Surrogate-model predictions

Compound  Symmetry  Case  Theory  Result
wurtzite ZnO  -  nearest-neighbor pair of Si substituting for Zn and Sb in place of one Zn atom  ML-estimated HSE06  energy released by the reaction Sb_Zn(+1) + Si_Zn(+2) + e⁻ → Sb_Zn–Si_Zn(+2) -0.35 eV
wurtzite AlN  P63mc  complex of phosphorus in place of one aluminum atom and an extra, interstitial nickel atom  ML-predicted HSE06  stabilization energy of the pair in P_Al(+2) + Ni_i(0) → P_Al–Ni_i(+2) 0.48 eV
B1 MgO  -  interstitial C and a single Mg vacancy side by side  ML-HSE06  binding energy (positive if they attract) (v_Mg(-2) + C_i(0) → v_Mg–C_i(-2)) 1.6 eV
diamond-cubic Ge  Fd-3m  extra, interstitial lithium atom beside a fluorine interstitial  surrogate HSE06  defect-pair binding energy for F_i(-1) + Li_i(+1) → F_i–Li_i(0) 0.55 eV
θ-Al2O3  -  vacancy of O next to interstitial Li  surrogate HSE06  binding energy, neutral complex from neutral partners 1.71 eV
wurtzite GaN  P63mc  first-neighbour pair formed by the N vacancy and Na substituting for Ga  ML-predicted HSE06  binding energy (positive if they attract) (Na_Ga(0) + v_N(+1) → Na_Ga–v_N(+1)) 3.04 eV
monoclinic HfO2  -  vacancy of Hf next to interstitial N  ML-predicted HSE06  stabilization energy of the pair in v_Hf(-4) + N_i(+1) → v_Hf–N_i(-3) 3.41 eV
diamond cubic Si  Fd-3m  interstitial Na and Co at an interstitial site on neighbouring sites  ML-predicted HSE06  binding energy (positive if they attract) (Co_i(0) + Na_i(+1) → Co_i–Na_i(+1)) 0.11 eV
hexagonal La2O3  -  complex of Fe in place of one La atom and an extra, interstitial O atom  ML-predicted HSE06  binding energy in the neutral charge state 0.25 eV
β-Ga2O3  -  one Si atom in place of a host Ga atom and Mo on the Ga sublattice side by side  ML-predicted HSE06  binding energy (positive if they attract) (Mo_Ga(+2) + Si_Ga(+1) → Mo_Ga–Si_Ga(+3)) -0.62 eV
HfZrO4  Pc  Sb_Hf-K_i pair, an ordered alloy  ML-predicted HSE06  stabilization energy of the pair in Sb_Hf(-1) + K_i(+1) → Sb_Hf–K_i(0) 0.43 eV
cubic diamond (C)  -  Y_C substitutional defect with N occupying one C site as its nearest neighbour  ML-HSE06  binding energy (positive if they attract) (between neutral defects) 4.98 eV
bixbyite In2O3  Ia-3, no. 206  interstitial Mn atom complexed with an interstitial vanadium atom  ML-HSE06  binding energy (positive if they attract) (Mn_i(0) + vanadium_i(+1) → Mn_i–vanadium_i(+1)) 0.7 eV
4H-SiC  P63mc  one Ge atom in place of a host C atom paired with Si occupying one C site at nearest-neighbour distance  ML-HSE06  binding energy, neutral complex from neutral partners -0.14 eV
low quartz (SiO2)  -  complex formed by an interstitial vanadium atom and a vacant Si site  ML-predicted HSE06 hybrid DFT  pairing energy (Va_Si⁰ + vanadium_i⁺ → (Va_Si-vanadium_i)⁺, energy released on pairing) 5.83 eV
argutite (GeO2)  -  calcium on the germanium site next to a germanium vacancy  estimated HSE06  energy released by the reaction Ca_Ge(-2) + v_Ge(-3) → Ca_Ge–v_Ge(-5) -0.82 eV
Si2N2O  Cmc21  Ca_Si-Li_i complex  ML-predicted HSE06  binding energy evaluated at the conduction band's bottom -0.3 eV
h-BN  -  nearest-neighbour pair of Mn substituting for B and Hf on the B sublattice  ML-HSE06  pair binding energy at total charge 0 1.66 eV
rutile TiO2  -  substitutional Ge on the Ti sublattice paired with Na substituting for Ti  ML-HSE06  binding energy for E_F pinned at the host's own trapped hole's level 0.19 eV
bulk 2H-MoS2  -  Mn_Mo-Sr_Mo pair  ML-predicted HSE06  complex binding energy, Mn_Mo(0) + Sr_Mo(-2) → Mn_Mo–Sr_Mo(-2) 0.22 eV
monoclinic ZrO2  P21/c  Ca on Zr's site next to Fe on Zr's site  ML-predicted HSE06  binding energy (attraction positive) for Ca_Zr(0) + Fe_Zr(-1) → Ca_Zr–Fe_Zr(-1) 0.81 eV
bixbyite Y2O3  -  complex of substitutional Al on the Y sublattice and Be replacing an Y atom  ML-estimated HSE06  energy gain upon Al_Y(0) + Be_Y(0) → Al_Y–Be_Y(0) 0.64 eV
β-Si3N4  -  nearest-neighbour pair of one C atom in place of a host Si atom and C occupying one Si site  ML-predicted HSE06  binding energy for C_Si(-1) + C_Si(0) → C_Si–C_Si(-1) 1.15 eV
crystalline InGaZnO4, with Ga and Zn ordered in rows  -  K on the Zn site paired with P on the Zn site  ML-estimated HSE06  defect-pair binding energy for K_Zn(-1) + P_Zn(+1) → K_Zn–P_Zn(0) 0.68 eV
cubic BAs  F-43m  Mg-on-B substitution with C on the As sublattice as its nearest neighbour  estimated HSE06  binding energy (positive if they attract) (Fermi level at mid-gap) 0.2 eV